Q: What does ML-DFT-HSE06 give for a substitutional arsenic impurity at the selenium site (As_Se) in CsYSe₂ (No. 194) (remark: further charges may be stable)?
A: The charge-state transition level (0/1-) referenced to the VBM is 1.07 eV.

Task: estimate the ML-DFT-HSE06 result for a substitutional lithium impurity at the zinc site (Li_Zn) in zinc cyanamide (ZnCN₂) (No. 122) (remark: further charges may be stable).
Answer: charge-state transition level (0/1-) referenced to the VBM 0.63 eV

Task: estimate the ML-r2SCAN with HSE06 band edges result for interstitial O in Mn7Hf(BO3)6 (R-3) (remark: further charges may be stable).
Answer: charge-state transition level (0/1-) referenced to the VBM 1.42 eV

Q: What does ML-r2SCAN with HSE06 band edges give for interstitial O in KFeO2 (P63/mmc) (remark: further charges may be stable)?
A: The charge-state transition level (0/1-) referenced to the VBM is 2.21 eV.